CuCo5Cr in P4/mmm, no. 123 by ML-r2SCAN meta-GGA => spectral width of the indefinite-permittivity range 0.00 eV
InAg4 in Fdd2, no. 43 by ML-r2SCAN meta-GGA => spectral width of the indefinite-permittivity range 0.00 eV
Pd9Ag10Cu3Eu2Ca12 in Pmm2, no. 25 by ML-r2SCAN meta-GGA => spectral width of the indefinite-permittivity range 0.00 eV
Ga2RhLaGe in Imm2, no. 44 by ML-r2SCAN meta-GGA => spectral width of the indefinite-permittivity range 0.00 eV
Pt2CoTi2Pu in Pma2, no. 28 by ML-r2SCAN meta-GGA => spectral width of the indefinite-permittivity range 0.00 eV
In2Rh3Ge2 in R-3m, no. 166 by ML-r2SCAN meta-GGA => spectral width of the indefinite-permittivity range 0.00 eV
Ga8In9Y11Si3 in P-6m2, no. 187 by ML-r2SCAN meta-GGA => spectral width of the indefinite-permittivity range 0.00 eV
Pd4BiCu8Sc10Y in P4/mmm, no. 123 by ML-r2SCAN meta-GGA => spectral width of the indefinite-permittivity range 0.00 eV
Pd4Ag7Al4Ba5 in P-1, no. 2 by ML-r2SCAN meta-GGA => spectral width of the indefinite-permittivity range 0.00 eV
Ga2RuLa6 in Fddd, no. 70 by ML-r2SCAN meta-GGA => spectral width of the indefinite-permittivity range 0.00 eV
In4Au8Ba in I4/mmm, no. 139 by ML-r2SCAN meta-GGA => spectral width of the indefinite-permittivity range 0.00 eV
Mn8Ti3ScZr39Hf6 in P-31m, no. 162 by ML-r2SCAN meta-GGA => spectral width of the indefinite-permittivity range 0.00 eV
Ca2Ni3B3Ir10 in P312, no. 149 by ML-r2SCAN meta-GGA => spectral width of the indefinite-permittivity range 0.00 eV
Au6VMg2 in C2/m, no. 12 by ML-r2SCAN meta-GGA => spectral width of the indefinite-permittivity range 0.00 eV
Pu2Ti2B4Ru5Pt2 in Cmcm by ML-r2SCAN meta-GGA => spectral width of the indefinite-permittivity range 0.00 eV
Sn3Ir2NiCa3 in P-62m, no. 189 by ML-r2SCAN meta-GGA => spectral width of the indefinite-permittivity range 0.00 eV
In2AuLa2 in C2/m, no. 12 by ML-r2SCAN meta-GGA => spectral width of the indefinite-permittivity range 0.00 eV
Sc8PoTe4Sr3 in R-3m, no. 166 by ML-r2SCAN meta-GGA => spectral width of the indefinite-permittivity range 0.00 eV
Tm2TaSi2 in P4/mbm by ML-r2SCAN meta-GGA => spectral width of the indefinite-permittivity range 0.00 eV
ZrB12 (zirconium dodecaboride) in R3, no. 146 by ML-r2SCAN meta-GGA => spectral width of the indefinite-permittivity range 0.00 eV
ZrSn in I41/amd by ML-r2SCAN meta-GGA => spectral width of the indefinite-permittivity range 0.00 eV
ZnPd3La4 in Pmm2, no. 25 by ML-r2SCAN meta-GGA => spectral width of the indefinite-permittivity range 0.00 eV
Sn2RuMg4 in Cmmm, no. 65 by ML-r2SCAN meta-GGA => spectral width of the indefinite-permittivity range 0.00 eV
La4Ba3Si in R-3m by ML-r2SCAN meta-GGA => spectral width of the indefinite-permittivity range 0.00 eV
Ge6Ru5In in Immm, no. 71 by ML-r2SCAN meta-GGA => spectral width of the indefinite-permittivity range 0.00 eV
Bi3GaCa5N3 in P63/mcm, no. 193 by ML-r2SCAN+rVV10 => spectral width of the indefinite-permittivity range 1.32 eV
Hf3Cu5 in Cmmm by ML-r2SCAN meta-GGA => spectral width of the indefinite-permittivity range 0.00 eV
Zn3Rh2NiZr3 in P-62m, no. 189 by ML-r2SCAN meta-GGA => spectral width of the indefinite-permittivity range 0.00 eV
Y6FeSi2 in P-62m by ML-r2SCAN+rVV10 => spectral width of the indefinite-permittivity range 0.00 eV
TaNiPd2 in P4/mmm by ML-r2SCAN meta-GGA => spectral width of the indefinite-permittivity range 0.00 eV
Nb2TaCaO8 in Cmmm, no. 65 by ML-r2SCAN meta-GGA => spectral width of the indefinite-permittivity range 0.43 eV
Pt2ZrAl2 in Cmmm, no. 65 by ML-r2SCAN meta-GGA => spectral width of the indefinite-permittivity range 0.00 eV